Properties predicted by machine learning for possibly hypothetical materials (not simulated directly):

When Ta15Mn2Cr3B40 (P6/mmm, no. 191) is calculated with ML-r2SCAN, the K_0 is 288 GPa.
When ScNi2Ir (P4/mmm, no. 123) is calculated with ML-r2SCAN, the K_0 is 190 GPa.
We ran ML-r2SCAN on Sr2EuAs12Os12 (P4/mbm, no. 127) and found that its K_0 is 142 GPa.
We ran ML-r2SCAN on Na26YNb7O32 (P1) and found that its K_0 is 72 GPa.
When HfTaCP (Pm, no. 6) is calculated with ML-r2SCAN, the K_0 is 224 GPa.
When Ba2Sr5Al2F20 (Ccce, no. 68) is calculated with ML-r2SCAN, the K_0 is 67 GPa.
We ran ML-r2SCAN on CuAl2SnSiAs5 (P1, no. 1) and found that its K_0 is 74 GPa.
We ran ML-r2SCAN on Ca2Mg3Te2O9 (Pmmm, no. 47) and found that its K_0 is 84 GPa.